A fitted model's guesses for materials that may not exist (not calculations):

BiI2Br in #36, (010)-oriented surface | ML-r²SCAN+rVV10 | ionization energy: 6.76 eV
CsK2Au3P2 in #166, (0001)-oriented surface | ML-r²SCAN+rVV10 | ionization energy: 2.26 eV
Ag12Ge5Te10S6 in #9, (11-2)-oriented surface | ML-r²SCAN+rVV10 | γ_surf: 0.40 J m-2
TlIn3Ga4N8 in #81, (111)-oriented surface, from the bulk band edges | ML-HSE | ionization energy: 5.85 eV
thortveitite-type indium pyrosilicate, Al_Si defect | ML-r²SCAN with HSE06 band edges (remark: further charges may be stable) | trap level Et − Ev (0/-): 1.42 eV
Y2HgSe4 in #227 | ML-r²SCAN+rVV10 | estimated band gap: 0.28 eV
Mg3BeHg4H12 in #148 | ML-r²SCAN | shear modulus: 16.3 GPa
SrZnAs2O7 in #182 | ML-r²SCAN+U | shear modulus: 37.3 GPa
Si1−xGex (x = 0.21875)/Si1−xSnx (x = 0.09375) heterojunction, pseudomorphic on GaAs(001) | ML-HSE06 + SOC (remark: this method failed a lab check) | valence band offset Ev(Si0.78125Ge0.21875) − Ev(Si0.90625Sn0.09375): 0.00 eV
amorphous Ta93Ir7 oxynitride with 19% N | an ML model of a learned potential | density: 6.09 g/cm^3
KMgSbSe4 in #4, (012)-oriented surface | ML-r²SCAN | ionization energy: 5.58 eV
PdSn2As3 in #9, (110)-oriented surface | ML-r²SCAN+rVV10 | γ_surf: 0.73 J m-2
Ti8CuPd4S6 in #8 | ML-r²SCAN | resistivity ρ at 300 K: 152 μΩ cm
R-3m Bi2GeTe4(0001) on P42/nmc ZrO2(001) | ML-r²SCAN+rVV10 with HSE06 band edges | valence band offset Ev(Bi2GeTe4) − Ev(ZrO2): 3.52 eV
Ta5Nb2V in Pbam | ML-HSE | estimated band gap: 0.00 eV
Ca2VN3 in Cmce | ML-r²SCAN | optical permittivity ε_opt: 6.37